Machine-learning estimates, not calculations

We ran ML-predicted HSE06 on Nb at an Al site next to a N vacancy in 2H-AlN and found that its pair binding energy at total charge -1 is 3.17 eV.

We ran ML-predicted HSE06 on the Fe_Hf-Na_i complex in monoclinic HfO2 and found that its energy released by the reaction Fe_Hf(0) + Na_i(+1) → Fe_Hf–Na_i(+1) is 0.42 eV.

When the 1NN complex of a single Ga atom replacing Ge with Ag occupying one Ge site in diamond-cubic Ge (Fd-3m) is calculated with ML-predicted HSE06, the binding energy (positive if they attract) (Ag_Ge(0) + Ga_Ge(-1) → Ag_Ge–Ga_Ge(-1)) is 0.38 eV.

We ran estimated HSE06 on the Zr_Al-F_i complex in α-Al2O3 (R-3c) and found that its binding energy (positive if they attract) (Fermi level at the valence band's top) is 0.04 eV.

When the +1 state of the B interstitial in wurtzite BeO is calculated with estimated r2SCAN, the hopping barrier for long-range diffusion is 1.2 eV.

When Cr_int, q = +1 in BN (hexagonal) is calculated with estimated r2SCAN, the rate-limiting migration barrier is 0.35 eV.

We ran estimated r2SCAN on C(i)^-2 in tetragonal ZrO2 and found that its kinetic barrier to long-range diffusion is 1.66 eV.

We ran ML-predicted HSE06 on the P_Zn-V_O pair in wurtzite ZnO (P63mc) and found that its binding energy of the neutral pair is 0.21 eV.

We ran ML-HSE06 on a complex of phosphorus replacing a carbon atom and palladium substituting for silicon in 4H-SiC (P63mc) and found that its complex binding energy for total charge +1 is 0.52 eV.

We ran ML-HSE06 on the nearest-neighbour configuration of B on the Zr sublattice and substitutional Si on the Zr site in HfZrO4 (Pc) (an ordered alloy) and found that its charge-conserving binding energy for B_Zr(0) + Si_Zr(0) → B_Zr–Si_Zr(0) is 0.89 eV.

When In on Ga's site next to Sn on Ga's site in cubic GaAs is calculated with ML-predicted HSE06, the binding energy (positive if they attract) (In_Ga(0) + Sn_Ga(+1) → In_Ga–Sn_Ga(+1)) is -0.02 eV.

When one O atom in an interstitial position paired with a single Mg atom replacing Si at nearest-neighbour distance in α-quartz SiO2 is calculated with ML-estimated HSE06 (remark: shallow levels aren't counted), the -2/-4 level relative to the VBM is 5.87 eV.

We ran ML-HSE06 on substitutional silicon on the gallium sublattice next to a carbon atom at an interstitial site in hexagonal GaN and found that its complex binding energy, Si_Ga(+1) + C_i(+1) → Si_Ga–C_i(+2) is -0.35 eV.

We ran ML-predicted HSE06 on the interstitial Hf atom with charge +4 in Y3Al5O12 (garnet) and found that its hopping barrier for long-range diffusion is 1.71 eV.

We ran ML-r2SCAN on interstitial nickel diffusion in Si (Fd-3m) (diamond-cubic, charge +1) and found that its activation energy for migration is 0.19 eV.

When the first-neighbour pair formed by the Ag_Ga substitutional defect and Si at a site normally held by Ga in zinc-blende GaP is calculated with estimated HSE06, the complex binding energy, Ag_Ga(-2) + Si_Ga(+1) → Ag_Ga–Si_Ga(-1) is 0.75 eV.

When Sn on In's site next to interstitial Fe in In0.5Ga0.5As, with In and Ga in alternate (001) planes (the real alloy is mostly random) is calculated with ML-predicted HSE06 (remark: shallow levels aren't counted), the transition level above valence band (+2/+1) is 0.26 eV.

When migration of interstitial P in ZnSe (F-43m) (zinc-blende, charge +3) is calculated with estimated r2SCAN, the migration barrier is 1.12 eV.

We ran ML-predicted HSE06 on Y on Ga's site next to interstitial N in InGaZnO4 (P2/m) (an ordered alloy) and found that its binding energy with pair and constituents neutral is 0.22 eV.

We ran ML-r2SCAN on the S interstitial in the +2 charge state in LaAlO3 (R-3c) (rhombohedral) and found that its long-range migration barrier is 1.64 eV.

When Sc at a site normally held by Mg directly beside the In-on-Mg substitution in rock-salt MgO is calculated with ML-predicted HSE06, the fixed-charge binding energy (q = +2) is -0.47 eV.

We ran estimated HSE06 on a complex of carbon in place of one gallium atom and a N_Sb substitution in zinc-blende GaSb and found that its energy gain upon C_Ga(+1) + N_Sb(0) → C_Ga–N_Sb(+1) is -0.12 eV.

We ran ML-predicted HSE06 on N occupying one P site directly beside Zr on the In sublattice in zinc-blende InP and found that its binding energy (Fermi level at mid-gap) is 0.06 eV.

When the Cl_C-O_i pair in diamond is calculated with ML-predicted HSE06 (remark: shallow levels aren't counted), the ε(0/-1) − E_V is 3.93 eV.